# Approximate values from a learned model (not calculations)

ML-DFT-HSE06 run on CaWO4 [I41/a], (100) surface, from the bulk band edges finished: ionization energy = 8.66 eV
ML-DFT-r2SCAN run on film of Zr₃Cu₄Si₂ on InAlP₂(001) finished: specific interfacial energy = -0.03 J m⁻²
ML-DFT-PBEsol run on Hf3Co2O [C2/m] finished: shear modulus of elasticity = 72 GPa
ML-DFT-r2SCAN run on MgMn₂CdTe₄ (100) surface [I-4] finished: E_surf = 0.50 J m⁻²
ML-r2SCAN with HSE06 band edges run on wurtz-stannite Cu₂CdSiS₄, point defect Lu_Cu (remark: further charges may be stable) finished: acceptor level (0/−1) above E_v = 2.30 eV
ML-DFT-r2SCAN run on Rb2K3IrO6 [Cmc21] finished: effective mass of electrons = 16.2 m₀
ML-DFT-HSE06 run on Cd₃Se₂S [Cc], point defect Li_Cd (remark: further charges may be stable) finished: donor level (+1/0) above E_v = 0.01 eV
ML-DFT-r2SCAN run on Zn₃PdAg₂Sn₃ [P-62m] finished: estimated E_gap = 0.00 eV